These calculated values have been blurred a little, so none is exact

{"formula": "polar orthorhombic HfO2", "case": "La on the Hf sublattice and Ta substituting for Hf on neighbouring sites", "xc": "approximate HSE06", "reaction energy gain for La_Hf(0) + Ta_Hf(+1) → La_Hf–Ta_Hf(+1) [eV]": -0.08}